Wherever a method is named below, the value is a machine-learned estimate of what it would give, not a calculation or measurement. Some random noise has been added.

Next is the Cu-on-Hf substitution immediately neighbouring As substituting for Si in hafnon, HfSiO4, where ML-HSE06 puts the binding energy (separated minus paired, all defects neutral) at 5.22 eV.
For the nearest-neighbour pair of Se at a site normally held by O and Bi on the Sc sublattice in bixbyite Sc2O3, the defect binding energy (pair and separate parts all uncharged, positive means bound) at the ML-HSE06 level of theory is 0.5 eV.
Here the complex binding energy (sum of the two neutral formation energies minus that of the neutral pair) for one vanadium atom in place of a host Zn atom paired with C substituting for O at nearest-neighbour distance in wurtzite ZnO is given by ML-HSE06 as 3.91 eV.
The ML-HSE06 functional places the binding energy (energy released when two neutral defects form a neutral pair) for one vanadium atom in place of a host Zr atom paired with a single Ga atom replacing Zr at nearest-neighbour distance in monoclinic ZrO2 at about 4.6 eV.
[ML-HSE06] The pair dissociation energy (energy needed to split the neutral pair into isolated neutral defects) for the nearest-neighbour pair of Te at a site normally held by O and the Ti_i defect in Hf0.5Zr0.5O2 in hafnia's polar orthorhombic form, with Hf and Zr in alternate (001) planes is 0.7 eV.
The entry for quartz-type GeO2 with interstitial Cl sitting right next to the vanadium-on-Ge substitution records the ML-HSE06 complex binding energy (sum of the two neutral formation energies minus that of the neutral pair) as about 3.85 eV.
Method: ML-HSE06; property: binding energy (separated minus paired, all defects neutral); structure: a complex of the C_O substitutional defect and Na occupying one Sr site at nearest-neighbour separation in tetragonal SrTiO3; value: 0.4 eV.
Entry for the nearest-neighbour pair of H substituting for O and one H atom in an interstitial position in α-Al2O3: ML-HSE06 binding energy (neutral pair relative to its separate neutral parts, positive if bound) = 2.6 eV.
At the ML-HSE06 level, the complex binding energy (sum of the two neutral formation energies minus that of the neutral pair) for one Be atom in place of a host Ge atom directly beside the Se-on-O substitution in rutile GeO2 is 3.0 eV.
According to ML-HSE06, the neutral complex binding energy for an interstitial Co atom and As at a site normally held by O on neighbouring sites in monoclinic ZrO2 equals 2.7 eV.
Note that the ML-HSE06 neutral complex binding energy for the O_S substitutional defect in the first coordination shell of P occupying one S site in bulk 2H-MoS2 is 0.1 eV.
[ML-HSE06] The neutral-pair binding energy for a pair of adjacent defects in crystalline InGaZnO4, with Ga and Zn ordered in rows comprising Bi substituting for O and the Hf_i defect is 2.1 eV.
Here the pairwise binding energy for a pair of adjacent defects in In0.5Ga0.5As, with In and Ga in alternate (001) planes (the real alloy is mostly random) comprising Sb occupying one As site and substitutional Au on the In site (remark: all defects neutral) is given by ML-HSE06 as 0.01 eV.
The table lists the ML-HSE06 pairwise binding energy for the nearest-neighbour pair of an extra Cr atom on the monolayer and a single vanadium adatom in monolayer MoSe2 (remark: all defects neutral) as 2.0 eV.
Q: What is the ML-HSE06 pair binding energy for the nearest-neighbour pair of a single Co interstitial and O occupying one P site in zinc-blende InP (remark: all defects neutral)? A: 0.48 eV.
For the neutral binding energy (referenced to the two isolated neutral defects, positive if pairing is favoured) for one La atom in place of a host In atom and H occupying one P site in adjacent positions in the zinc-blende InP lattice, the ML-HSE06 value is about 1.0 eV.
Turning to an extra Ti atom on the monolayer with Pd at a site normally held by Mo as its nearest neighbour in monolayer MoSe2, the ML-HSE06 pair dissociation energy (energy needed to split the neutral pair into isolated neutral defects) amounts to 4.7 eV.
